These calculated values have been blurred a little, so none is exact

monoclinic HfO2 (space group P21/c), Lu on the Hf sublattice in the first coordination shell of La at a site normally held by Hf; approximate HSE06 (remark: the host may rearrange around La_Hf–Lu_Hf(+1); the host may rearrange around La_Hf–Lu_Hf(0)); thermodynamic +1/0 level above the valence band: 0.98 eV
wurtzite GaN (space group P63mc), nearest-neighbor pair of a vacant N site and a vacancy on the Ga site; approximate HSE06; binding energy (positive if they attract) (between neutral defects): 4.29 eV
alpha-Al2O3, Hf occupying one Al site and a single H interstitial on neighbouring sites; approximate HSE06; stabilization energy of the pair in Hf_Al(+1) + H_i(-1) → Hf_Al–H_i(0): 2.2 eV
Hf0.5Zr0.5O2 in hafnia's polar orthorhombic form, with Hf and Zr in alternate (001) planes, 1NN complex of the H_i defect with a single O vacancy; approximate HSE06; location of ε(-2/-3) above the valence band edge: 5.82 eV
zinc-blende GaAs, As_Ga-Zn_Ga pair; approximate HSE06; binding energy of the complex formed via As_Ga(+2) + Zn_Ga(-1) → As_Ga–Zn_Ga(+1): -0.13 eV
rhombohedral LaAlO3, Ca-on-La substitution and substitutional Ca on the La site on neighbouring sites; approximate HSE06; energy of the +1/0 transition above the valence band top: 0.54 eV
bixbyite Sc2O3, Ga(i), q = +3; approximate r2SCAN; diffusion barrier (in all three dimensions): 1.61 eV
β-Ga2O3, +4 state of Zr on interstitial sites; approximate r2SCAN (remark: In r2SCAN a form with the displaced host atom further from the guest, or the host further rearranged, lies up to 0.2 eV below the lowest compact form); migration enthalpy (along [0 1 0]): 1.08 eV
zinc-blende InP, C_P-V_In complex; approximate HSE06 (remark: C_P–v_In(+1) can rearrange into a lower defect; C_P–v_In can rearrange into a lower defect; v_In(0) can rearrange into a lower defect; the host may rearrange around v_In(0); v_In can rearrange into a lower defect); association energy for C_P(-1) + v_In(0) + 2 h⁺ → C_P–v_In(+1): 2.28 eV
wurtzite AlN, interstitial N beside substitutional Hf on the Al sublattice; approximate HSE06; transition level above valence band (+2/+1): 0.33 eV
bulk 2H-MoS2, substitutional O on the S site and the S monovacancy side by side; approximate HSE06; Fermi-level-dependent binding energy at mid-gap: -0.22 eV
4H-SiC, one N atom in place of a host C atom in the first coordination shell of Si at a site normally held by C; approximate HSE06; energy released by the reaction N_C(+1) + Si_C(0) → N_C–Si_C(+1): 0.28 eV
alpha-quartz SiO2 (space group P3221), Ga on Si's site next to N on O's site; approximate HSE06; pair binding energy (Ga_Si(-1) + N_O(0) → Ga_Si–N_O(-1)): 0.4 eV
monoclinic ZrO2, nearest-neighbour configuration of one Hf atom in place of a host Zr atom and one Hf atom in place of a host Zr atom; approximate HSE06; binding energy for Hf_Zr(0) + Hf_Zr(0) → Hf_Zr–Hf_Zr(0): -0.29 eV
zinc-blende ZnTe, vacancy left by a missing Te atom as a nearest neighbour of the N-on-Te substitution; approximate HSE06 (remark: the host may rearrange around N_Te–v_Te(-1); N_Te–v_Te can rearrange into a lower defect; v_Te can rearrange into a lower defect); Fermi-level-dependent binding energy at the conduction band's bottom: 0.27 eV
β-Si3N4 (space group P63/m), P substituting for Si next to the Ti_Si substitutional defect; approximate HSE06; 0/-2 thermodynamic level (from VBM): 4.28 eV
silicon, sulfur in place of one silicon atom next to an extra, interstitial oxygen atom; approximate HSE06; binding energy of the pair in charge state 0: 0.69 eV
wurtzite BeO, He interstitial in the 0 charge state; approximate r2SCAN; diffusion barrier (along [0 0 1]): 1.81 eV
La2O3 (space group P-3m1), N migration by the vacancy mechanism, hexagonal, on O's site, paired with a vacancy of O, charge +1; approximate r2SCAN; migration barrier (within the (0 0 1) plane): 0.66 eV
hafnon, HfSiO4, one F atom in place of a host O atom next to the F-on-O substitution; approximate HSE06 (remark: some electrons of F_O–F_O(-4) may be the host's own; the host may rearrange around F_O(-1)); defect-pair binding energy for F_O(-1) + F_O(-1) + 2 e⁻ → F_O–F_O(-4): 0.21 eV
bixbyite In2O3 (space group Ia-3), C atom occupying an O site next to a vacant O site; approximate HSE06 (remark: the host may rearrange around C_O–v_O(+4)); position of the +4/0 level above the VBM: 1.88 eV
c-BN, V_N vacancy paired with interstitial H; approximate HSE06 (remark: v_N–H_i can rearrange into a lower defect; v_N can rearrange into a lower defect); binding energy of the pair in charge state 0: 3.86 eV
C (space group Fd-3m), 1NN complex of the Al-on-C substitution with P at a site normally held by C; approximate HSE06; distance of the 0/-2 level below the conduction band: -0.07 eV
diamond-cubic Ge (space group Fd-3m), nearest-neighbour pair of substitutional P on the Ge site and S at a site normally held by Ge; approximate HSE06; complex binding energy for total charge +1: 1.08 eV